Machine-learning estimates for possibly hypothetical materials

melt-quenched amorphous Si0.86Al0.14O1.734N0.131 by ML-r²SCAN+rVV10 (remark: a learned potential made the glass) -> formation energy -2.82 eV per atom
melt-quenched amorphous Ta8Te15Se77 by ML-r²SCAN+rVV10 (remark: a learned potential made the glass) -> formation energy -0.07 eV per atom
amorphous W68Zr32 oxynitride with 48% N by ML-r²SCAN+rVV10 (remark: a learned potential made the glass) -> formation energy -1.83 eV per atom
melt-quenched amorphous B72N28 (1.775 g/cc) by ML-r²SCAN+rVV10 (remark: a learned potential made the glass) -> formation energy -0.29 eV per atom
melt-quenched amorphous Si0.94Bi0.06O0.624N0.898 by ML-r²SCAN+rVV10 (remark: a learned potential made the glass) -> formation energy -1.69 eV per atom
melt-quenched amorphous Al0.67P0.33O1.012N0.545 by ML-r²SCAN+rVV10 (remark: a learned potential made the glass) -> formation energy -2.30 eV per atom
melt-quenched amorphous As5Te16Se6S73 by ML-r²SCAN+rVV10 (remark: a learned potential made the glass) -> formation energy 0.11 eV per atom
melt-quenched amorphous Ge15As16Se69 by ML-r²SCAN+rVV10 (remark: a learned potential made the glass) -> formation energy -0.10 eV per atom
amorphous Ge24Se46Te30 by ML-r²SCAN+rVV10 (remark: a learned potential made the glass) -> formation energy -0.09 eV per atom
amorphous Ni oxynitride with 50% N by ML-r²SCAN+rVV10 (remark: a learned potential made the glass) -> formation energy -0.29 eV per atom
amorphous Te79Ni13In8 oxide by ML-r²SCAN+rVV10 (remark: a learned potential made the glass) -> formation energy -1.19 eV per atom
amorphous Si74H22C4 at 2.555 g/cm³ by ML-r²SCAN+rVV10 (remark: a learned potential made the glass) -> formation energy 0.27 eV per atom
amorphous Y48Ta27Al25 oxide by ML-r²SCAN+rVV10 (remark: a learned potential made the glass) -> formation energy -3.50 eV per atom
melt-quenched amorphous Si40C53H7 (at.%, 2.538 g/cc) by ML-r²SCAN+rVV10 (remark: a learned potential made the glass) -> formation energy 0.27 eV per atom
melt-quenched amorphous B89H11 (at.%, 3.221 g/cc) by ML-r²SCAN+rVV10 (remark: a learned potential made the glass) -> formation energy 0.28 eV per atom
melt-quenched amorphous Zr65W13Si20H2 (2.328 g/cc) by ML-r²SCAN+rVV10 (remark: a learned potential made the glass) -> formation energy -0.17 eV per atom
melt-quenched amorphous Ge57As7Te36 by ML-r²SCAN+rVV10 (remark: a learned potential made the glass) -> formation energy 0.11 eV per atom
melt-quenched amorphous In10Ga6As65Se19 by ML-r²SCAN+rVV10 (remark: a learned potential made the glass) -> formation energy -0.11 eV per atom
melt-quenched amorphous (In2O3)0.325(GeO2)0.384(HfO2)0.291 by ML-r²SCAN+rVV10 (remark: a learned potential made the glass) -> formation energy -2.22 eV per atom
melt-quenched amorphous (La2O3)0.351(MgO)0.554(SiO2)0.095 by ML-r²SCAN+rVV10 (remark: a learned potential made the glass) -> formation energy -3.34 eV per atom
melt-quenched amorphous (SiO2)0.876(Y2O3)0.09(Al2O3)0.034 by ML-r²SCAN+rVV10 (remark: a learned potential made the glass) -> formation energy -3.11 eV per atom
melt-quenched amorphous Si0.83La0.1Al0.07O1.277N0.426 by ML-r²SCAN+rVV10 (remark: a learned potential made the glass) -> formation energy -2.53 eV per atom
melt-quenched amorphous Sb35Te49S16 by ML-r²SCAN+rVV10 (remark: a learned potential made the glass) -> formation energy -0.04 eV per atom
melt-quenched amorphous (SiO2)0.87(Ta2O5)0.13 by ML-r²SCAN+rVV10 (remark: a learned potential made the glass) -> formation energy -2.98 eV per atom